Estimates, from a fitted model

# ML-estimated formation enthalpy [eV/atom]; ML-estimated Debye temperature [kelvin]
AsHf3O3 (#11) | -2.72 341
GeTiSe4 | -0.77 226
YbAs2 | -0.95 247
AgErRb2Cl6 | -2.13 174
LuSbO4 | -2.67 407
Br2Mn5O12Te4 | -1.51 262
Ni2Ru (#58) | 0.04 472
In3Os | -0.09 264
Al4BaO7 | -3.47 519
GaSrAsO | -1.76 318
Ir0.12Sn0.88O2 | -1.81 514
Tc2Y2O7 | -2.77 527
MgSe4W | -0.66 202
TaO4 | -2.03 292
Zr2Pr2S7 (#227) | -2.11 313
ReNa2Cl6 | -1.40 180